| Crystal | Symmetry | System | Theory | Remark | Result |
|---|---|---|---|---|---|
| CsAsV<sub>2</sub>O<sub>7</sub> | P2/c, No. 13 | - | ML-HSE06 | - | electronic permittivity 3.20 |
| CaSn<sub>0.5</sub>Ge<sub>0.5</sub>O<sub>3</sub>/AgTaO<sub>3</sub> heterostructure, pseudomorphic on SrGeO<sub>3</sub>(001) | - | - | an ML model of a dielectric-dependent hybrid + spin-orbit coupling | this method failed a lab check | hole barrier from the first layer into the second -1.31 eV |
| AuGeSiP<sub>3</sub> | Cm, No. 8 | (010) facet | ML-r2SCAN | - | work function 4.97 eV |
| HfSiO<sub>4</sub> with a largely disordered BaW metal gate | - | - | ML-r2SCAN | a learned potential made the glass; this method failed a lab check | effective work function 3.53 eV |
| non-crystalline tantalum sodium titanium oxide (Na/(Ta+Na+Ti) = 0.37, Ti/(Ta+Na+Ti) = 0.15) | - | - | ML-r2SCAN with HSE06's shift | a learned potential made the glass; this method failed a lab check | predicted Tauc gap 4.50 eV |
| La3PO3 | C2/m | F on O's site, in the growth that favours it most | ML-r2SCAN with HSE06 band edges | further charges may be stable | formation energy with Fermi level in mid gap 0.17 eV |
| single-layer PbI<sub>2</sub> on a Pd(111) electrode | - | - | ML-r2SCAN+rVV10 | - | unrelaxed work of separation 1.11 J/m² |
| MoP2 | Cmc21 | (010) surface | ML-r2SCAN | - | surface energy 1.49 J/m² |
| BaMgClF<sub>3</sub> | Cmc2<sub>1</sub>, No. 36 | (021) facet | ML-r2SCAN | - | surface energy 0.53 J/m² |
| tetragonal CoPt(001) on cubic Ge(100), fit 2 | - | - | ML-r2SCAN+rVV10 | this method failed a lab check | work of separation 3.18 J/m² |
| Ce2Hf3MoP3N13 | P21/c | - | ML-r2SCAN | - | mean electron effective mass 5.2 electron masses |
| CaZnF<sub>4</sub> | I4<sub>1</sub>/a, No. 88 | sulfur atom occupying a fluorine lattice site (SF) | ML-r2SCAN with HSE06 band edges | further charges may be stable | transition level above valence band (+1/0) 3.32 eV |
| hexagonal TaS<sub>2</sub>(0001) on cubic RuAl(110), fit 2 | - | - | ML-r2SCAN+rVV10 | this method failed a lab check | work of separation 2.00 J/m² |
| ordered Sr<sub>2</sub>Si<sub>0.5</sub>Ge<sub>0.5</sub>S<sub>4</sub> | C2, No. 5 | - | ML-r2SCAN+D4 | - | formation energy -1.73 eV per atom |
| CaTi2Pd9 | P-31m | - | ML-r2SCAN | - | shear modulus 61 GPa |
| SrO | Fm-3m | Sr vacancy, in the growth that favours it most | ML-r2SCAN with HSE06 band edges | further charges may be stable | formation energy with Fermi level in mid gap 0.67 eV |
| NiTe<sub>2</sub> | Pa-3, No. 205 | (100) facet | ML-r2SCAN | - | work function 4.63 eV |
| BaTeO<sub>4</sub> | I4<sub>1</sub>/a, No. 88 | (112) facet | ML-r2SCAN | - | ionization potential 7.07 eV |
| TlCeCuS3 | Cmcm | - | ML-DD-RSH-CAM with spin-orbit coupling | - | predicted band gap 1.92 eV |
| TbCrMo<sub>5</sub>S<sub>8</sub> | P1, No. 1 | (101) facet, from the bulk band edges | ML-HSE06 | 4f levels left out | ionization potential 5.38 eV |
| TiMo<sub>2</sub>AlN<sub>2</sub> | P6<sub>3</sub>/mmc, No. 194 | neutral vacant nitrogen site (VN), N-rich | ML-r2SCAN | - | formation energy 1.91 eV |
| MgGa2GeO6 | R-3m | - | ML-r2SCANh | without LO-TO splitting | highest zone-center phonon frequency 796 cm⁻¹ |
| Zr | P6<sub>3</sub>/mmc, No. 194 | single lanthanum impurity atom | ML-r2SCAN | - | heat of solution from its element 0.73 eV |
| SrMo(PO4)2 | C2/m | - | ML-r2SCAN+U and HSE06 | - | electronic permittivity 3.15 |